All values below are estimates from a machine-learned model of what the named method would give, not calculations or measurements. Some random noise has been added.

The binding energy (energy released when two neutral defects form a neutral pair) that ML-estimated HSE06 assigns to a single As atom replacing Ge next to the Cl-on-Ge substitution in germanium is 1.13 eV.
Going by ML-estimated HSE06, the neutral binding energy (referenced to the two isolated neutral defects, positive if pairing is favoured) for the F-on-Ge substitution paired with substitutional Nb at nearest-neighbour distance in germanium should be 1.90 eV.
The trapping energy (energy released when the neutral cluster binds one more neutral interstitial) that ML-estimated HSE06 assigns to the defect in silicon made by adding Na at an interstitial site to a complex of one vacancy and one C on adjoining lattice sites is 3.17 eV.
For the 1NN complex of Re occupying one Ge site with a single Br atom replacing Si in SiGe, the pair binding energy (energy of the isolated neutral defects minus that of the neutral pair) expected from ML-estimated HSE06 is 1.8 eV.
Q: What is the ML-estimated HSE06 binding energy (neutral pair relative to its separate neutral parts, positive if bound) for the first-neighbour pair formed by In on the Si sublattice and La on the Si sublattice in SiGe, ordered as zinc blende (the real alloy is random)? A: 0.29 eV.
The neutral-pair binding energy (positive when the pair is more stable than its separate neutral parts) that ML-estimated HSE06 assigns to interstitial N in the first coordination shell of Co at a site normally held by Ge in SiGe is 1.1 eV.
